The following values are all machine-learning estimates of the named functional's results, rather than calculations or measurements. Some random noise has been added.

Checked the estimated r2SCAN segregation energy per atom (most stable interface position minus a position inside the semiconductor) for one In atom in place of a host Si atom at the Si(111) face beneath a layer of ErBi (remark: an idealized interface) and got about -1.03 eV.
Estimated r2SCAN | an interstitial Ta atom in the interfacial region of TiB2 (AlB2 type)/Si(111) (remark: an idealized interface) | segregation energy per atom (most stable interface position minus a position inside the semiconductor) | about -2.2 eV
[estimated r2SCAN] The segregation energy (energy change on moving the dopant from inside the semiconductor to its most stable interface site) for a single In atom replacing Si located at the Si(110)/W boundary (remark: an idealized interface) is -1.13 eV.
Method: estimated r2SCAN; property: interface segregation energy (lowest-energy interface site minus semiconductor bulk site); structure: the CuTe (relaxed from COD 1526237)/Si(001) heterointerface hosting a single S interstitial (remark: an idealized interface); value: -1.4 eV.
Property: interface segregation energy (referenced to the dopant inside the semiconductor, negative if the best interface site attracts it); system: substitutional Mg at the plane of contact between Pd3Pb and SiGe(001) (remark: an idealized interface); estimated r2SCAN value: about -2.1 eV.
The estimated r2SCAN data give the energy of segregation (dopant at the optimal interface site minus dopant in the semiconductor) for the ZrSi (FeB type)/Ge(111) heterointerface hosting a single In atom replacing Ge (remark: an idealized interface) as -1.1 eV.
We report the estimated r2SCAN segregation energy (energy change on moving the dopant from inside the semiconductor to its most stable interface site) for the Co_i defect placed at the amorphous Hf0.7Al0.3O1.59N0.18-on-SiGe(001) interface (remark: an idealized interface; a learned potential made the glass) as -0.31 eV.
What does estimated r2SCAN give for the bulk-to-interface transfer energy (dopant energy at the best interface site minus that in the semiconductor) of the V (bcc)/SiGe(110) heterointerface hosting substitutional P on the Si site (remark: an idealized interface)? about -1.59 eV.
At the estimated r2SCAN level, the dopant segregation energy (positive if the dopant prefers the semiconductor interior to every interface site) for C on the Ge sublattice at the junction of CoSi and Ge(001) (remark: an idealized interface) is -0.83 eV.
Note that the estimated r2SCAN dopant segregation energy (best interface site relative to the semiconductor interior, negative if the interface is preferred) for one Ti atom in an interstitial position placed at the NbPt2 (relaxed from COD 1523673)-on-Si(110) interface (remark: an idealized interface) is -1.6 eV.
Estimated r2SCAN | one Fe atom in an interstitial position at an interface site in the amorphous ErLaO3/Si(001) stack (remark: an idealized interface; a learned potential made the glass) | interfacial segregation energy | -1.09 eV
